1. (Pa,Pr)O_x-inserted amorphous SiO2/HfO2 (inserted cations: 75% Pa, 25% Pr): ML-DFT-r2SCAN (remark: a learned potential made the glass; this method failed a lab check; the HfO2 is largely crystalline) V_th shift -0.24 V
2. HfGe on top of diamond(110): ML-r2SCAN with HSE06 band edges (remark: this method failed a lab check) n-type barrier height 4.3 eV
3. CuGaTeSe (space group No. 9), Ni replacing Cu (Ni_Cu): ML-DFT-HSE06 (remark: further charges may be stable) donor level (0/+) above E_v 0.3 eV
4. Ba2InBiP (space group No. 11): ML-r2SCAN+rVV10 predicted E_gap 0.0 eV
5. Y3Mg2Ga3Ir8 (space group No. 164): ML-DFT-r2SCAN E_f -0.7 eV atom⁻¹
6. LiCaSb (space group No. 216): ML-DFT-r2SCAN (remark: without LO-TO splitting) highest-frequency Γ mode without LO–TO splitting 270 cm⁻¹
7. CdFe2(PO4)2(OH)2 (space group No. 14): ML-r2SCAN+U bulk elastic modulus 102 GPa
8. Na2LiInSb2 (space group Ibam): ML-r2SCAN+rVV10 average electron effective mass 0.4 mₑ
9. Sr0.5Ca0.5TiO3/NaSbO3 heterostructure, coherently strained to (001)-oriented SrTiO3: an ML model of a dielectric-dependent hybrid + SOC (remark: this method failed a lab check) valence band offset (first layer relative to the second layer) 1.0 eV
10. Cu2HgYTeSe3 (space group No. 8), neutral missing Cu atom (v_Cu), Cu-rich growth conditions: ML-r2SCAN+rVV10 formation energy 0.7 eV
11. Ba2YRh (space group No. 62): ML-DFT-r2SCAN plasma energy ħω_p 1.5 eV
12. K6RaBr4Cl4 (space group No. 15): ML-r2SCAN+rVV10 hole effective mass 5 mₑ
13. Ni(001)–AlF3(10−10) (rhombohedral trifluoride structure) interface: ML-r2SCAN+rVV10 (remark: this method failed a lab check) work of separation 0.3 J/m^2
14. Gd7LaNb8S32 (space group C2): ML-DFT-r2SCAN bulk elastic modulus 62 GPa
15. a-Si29Mg13.7O28.7N28.7: ML-r2SCAN+rVV10 (remark: a learned potential made the glass) E 156 GPa
16. CaMg2 on top of 6H-SiC(000-1): ML-r2SCAN with HSE06 band edges (remark: this method failed a lab check) n-type barrier height 1.9 eV